Machine-learning estimates for materials that may not exist:

1. Cr3Si on 3C-SiC(110): ML-r²SCAN with HSE06 band edges (remark: this method failed a lab check) Φ$_{Bn}$ 0.49 eV
2. TaPt$_3$ on an AlN(0001) substrate: ML-r²SCAN with HSE06 band edges (remark: this method failed a lab check) Φ$_{Bn}$ 3.05 eV
3. WB on a CdS(10$\bar{1}$0) substrate: ML-r²SCAN with HSE06 band edges (remark: this method failed a lab check) Φ$_{Bn}$ 0.21 eV
4. Hf$_2$Ni on a Si(001) substrate: ML-r²SCAN with HSE06 band edges (remark: this method failed a lab check) Φ$_{Bn}$ 0.35 eV
5. CrB$_2$ on a SiGe(110) substrate: ML-r²SCAN with HSE06 band edges (remark: this method failed a lab check) Φ$_{Bn}$ 0.65 eV
6. MoPt$_2$Si$_3$ on a Si(111) substrate: ML-r²SCAN with HSE06 band edges (remark: this method failed a lab check) Φ$_{Bn}$ 0.70 eV
7. Rh on an O-terminated diamond(001) substrate: ML-r²SCAN with HSE06 band edges (remark: this method failed a lab check) Φ$_{Bn}$ 2.90 eV
8. ErH2/ZnO (000-1) interface: ML-r²SCAN with HSE06 band edges (remark: this method failed a lab check; 4f levels left out) Φ$_{Bn}$ -0.01 eV